Tl3Ag7WF28 (space group P2221) | ML-DFT (r2SCAN) | CBM effective mass: 3.3 m_0
AsO6RbSe (space group Cm, No. 8) | ML-DFT (r2SCAN) | CBM effective mass: 0.61 m_0
Cs2CoP2 (space group Cmcm) | ML-r²SCAN+rVV10 | CBM effective mass: 1.34 m_0
AsCd2Cl2 (space group P21/c, No. 14) | ML-r²SCAN+rVV10 | CBM effective mass: 0.49 m_0